The numbers that follow are not calculations or measurements: all are machine-learned estimates of what the specified method would give. Some random noise has been added.

With ML-HSE06 hybrid DFT, the binding energy (positive if they attract) (between neutral defects) for the Co_Si–P_Si center in 4H-silicon carbide is 2.9 eV.
ML-HSE06 hybrid DFT predicts the binding energy of the complex (> 0 is attractive) for neutral defects for a silver–chromium defect pair (Ag_i–Cr_i) in monoclinic hafnium oxide (P21/c) to be about 0.39 eV.
Our ML-HSE06 hybrid DFT estimate of the binding energy (positive if they attract) (between neutral defects) for a phosphorus dopant on an oxygen site paired with a hydrogen dopant on an oxygen site in α-quartz GeO2 (P3121, #152) is 1.3 eV.
Evaluating the binding energy of the complex (isolated defects minus complex) for neutral defects for a Cu_i-Pd_W pair in 2H-tungsten(IV) selenide with ML-HSE06 hybrid DFT gives 1.5 eV.
Method: ML-HSE06 hybrid DFT; property: pair binding energy (positive = bound) for neutral defects; structure: the La_Ti–Pt_i complex in tetragonal TiSrO3 (I4/mcm); value: 3.5 eV.
System: Bi on Ce's site next to Co on Ce's site in fluorite CeO2; functional: ML-HSE06 hybrid DFT; binding energy (positive = bound) for neutral pair from neutral constituents: 0.4 eV.
For the Ru–Zn complex (Ruᵢ–Znᵢ) in cubic diamond (C), the binding energy (positive if they attract) (between neutral defects) expected from ML-HSE06 hybrid DFT is 4.18 eV.
If ML-HSE06 hybrid DFT is used for Bi(Mg)-V(Mg) in MgO, the resulting binding energy (positive if they attract) (between neutral defects) is 5.0 eV.
The ML-HSE06 hybrid DFT value of the complex binding energy for neutral defects (energy released on pairing) for a vacancy of Hf next to interstitial N in monoclinic HfO2 (P21/c) is 5.02 eV.
For the binding energy (energy released when two neutral defects form a neutral pair) of the zirconium adatom and substitutional antimony on the Mo site side by side in MoTe₂ monolayer, ML-HSE06 hybrid DFT yields 2.2 eV.
Modelling a nearest-neighbor Cu_{i}–P_{Zn} pair in zinc-blende ZnS (F-43m, #216) with ML-HSE06 hybrid DFT, one finds that the binding energy (positive if they attract) (between neutral defects) is 2.3 eV.
ML-HSE06 hybrid DFT predicts the binding energy (positive if they attract) (between neutral defects) for a H substitutional on O next to a Sb substitutional on O in θ-alumina (C2/m) to be 0.03 eV.
Method: ML-HSE06 hybrid DFT; property: pair stabilization energy (energy saved by combining two neutral defects into a neutral complex); structure: carbon substituting for Se and an extra nitrogen atom on the monolayer in adjacent positions in the WSe₂ monolayer lattice; value: 2.5 eV.
The ML-HSE06 hybrid DFT result for the binding energy (positive if they attract) (between neutral defects) of Cl on Te's site next to Y on Zn's site in ZnTe (F-43m) is 0.73 eV.
Within the ML-HSE06 hybrid DFT approximation, the binding energy E$_{b}$ for neutral pair from neutral constituents (energy cost of separating the pair) for Bi on N's site next to Ca on B's site in h-BN (P63/mmc) takes the value 3.8 eV.
With exchange and correlation described by ML-HSE06 hybrid DFT, the pair dissociation energy (energy needed to split the neutral pair into isolated neutral defects) for the tungsten adatom paired with the molybdenum adatom at nearest-neighbour distance in MoSe₂ monolayer is 1.9 eV.
Applied to the Cr-Au pair (Crᵢ–Auᵢ) in cubic Sc₂O₃ (Ia-3), ML-HSE06 hybrid DFT gives the E_bind (positive means attraction) for neutral pair from neutral constituents as 2.4 eV.
What does ML-HSE06 hybrid DFT give for the binding energy (positive if they attract) (between neutral defects) of the hafnium-sodium pair (Hf_i–Na_Cu) in cuprite (copper(I) oxide)? 1.1 eV.
